Machine-learning estimates for real and hypothetical materials (not simulated directly).

With ML-r2SCAN+U, we obtain for Na₃Li₂Ni₃Mo₄O₁₂ (P-62m) a formation enthalpy of -1.82 eV atom⁻¹.